Neural-network predictions for real and hypothetical materials (not calculations):

| Crystal | Symmetry | Functional | Result |
|---|---|---|---|
| Lu2Ag6Sn3Hg3Te16 | P1 | ML-r2SCAN, quasi-harmonic to first order | mean linear thermal expansion at 300 K by r2SCAN 8.2 10⁻⁶/K |
| IrRu3Pb2C6 | Pmma | ML-r2SCAN, quasi-harmonic to first order | mean linear thermal expansion at 300 K by r2SCAN 6.5 10⁻⁶/K |
| CaIr<sub>2</sub> | Fd-3m | ML-r2SCAN | mean linear thermal expansion at 300 K 9.5 ppm/K |
| YIn<sub>6</sub>O<sub>10</sub> | C222 | ML-r2SCAN, quasi-harmonic to first order | mean linear thermal expansion at 300 K by r2SCAN 8.2 10⁻⁶/K |
| Fe<sub>2</sub>B<sub>3</sub>Ru | P-1 | ML-r2SCAN | mean linear thermal expansion at 300 K 7.5 ppm/K |
| ZrMnCd<sub>2</sub>S<sub>5</sub> | Pmmm | ML-r2SCAN, quasi-harmonic to first order | mean linear thermal expansion at 300 K by r2SCAN 10.4 10⁻⁶/K |
| KF | Fm-3m | ML-r2SCAN, quasi-harmonic to first order | mean linear thermal expansion at 300 K by r2SCAN 30.1 10⁻⁶/K |
| ZrPdAlSi2 | I-4m2 | ML-r2SCAN, quasi-harmonic to first order | mean linear thermal expansion at 300 K by r2SCAN 11.0 10⁻⁶/K |
| NaHf<sub>3</sub>N<sub>4</sub> | P-4m2 | ML-r2SCAN, quasi-harmonic to first order | mean linear thermal expansion at 300 K by r2SCAN 7.6 10⁻⁶/K |
| Ti<sub>3</sub>FeSi<sub>4</sub>Au<sub>24</sub> | P4/mnc | ML-r2SCAN, quasi-harmonic to first order | mean linear thermal expansion at 300 K by r2SCAN 16.2 10⁻⁶/K |
| LiMgAlO<sub>3</sub> | Imm2 | ML-r2SCAN | mean linear thermal expansion at 300 K 11.9 ppm/K |
| Sc<sub>3</sub>TiSnTe<sub>5</sub>W | I-4m2 | ML-r2SCAN, quasi-harmonic to first order | mean linear thermal expansion at 300 K by r2SCAN 11.8 10⁻⁶/K |
| La3Au3As4 | I-43d | ML-r2SCAN, quasi-harmonic to first order | mean linear thermal expansion at 300 K by r2SCAN 15.5 10⁻⁶/K |
| Sc<sub>5</sub>Ge<sub>3</sub> | P6<sub>3</sub>/mcm | ML-r2SCAN, quasi-harmonic to first order | mean linear thermal expansion at 300 K by r2SCAN 10.6 10⁻⁶/K |
| ReCo<sub>2</sub> | I4/mmm | ML-r2SCAN, quasi-harmonic to first order | mean linear thermal expansion at 300 K by r2SCAN 7.5 10⁻⁶/K |
| ZrNb13N | P4/mmm | ML-r2SCAN | mean linear thermal expansion at 300 K 7.0 ppm/K |